## Zr4TaN5 in I4/mmm, neutral missing N atom (V_N), at the N-rich extreme
ML-r2SCAN meta-GGA results
defect formation energy: 1.73 eV

## NbGa3B2 in P-3m1
ML-r2SCAN meta-GGA results
shear modulus: 67 GPa

## Y2Pd2Ga in Immm, (010) surface
ML-r2SCAN meta-GGA results
surface energy: 1.30 J/m2

## CoI2 homobilayer
ML-r2SCAN+rVV10 results
remark: this method failed a lab check
work of separation: 0.217 J/m²

## La4YGe3Sb4 in P4/mmm
ML-r2SCAN+rVV10 results
energy of formation: -1.04 eV/atom

## VFeSb (110) grown on copper aluminum disulfide (110)
ML-r2SCAN+rVV10 with HSE06 band edges results
valence offset (film less substrate): 0.88 eV

## Ba2Au2Cd2Te5 in C2/m, (100) surface
ML-r2SCAN meta-GGA results
ionization energy: 4.97 eV

## NaCaSb in Pnma, temp. 300 K
ML-r2SCAN+rVV10 results
isotopically pure lattice thermal conductivity: 2.57 W/(m K)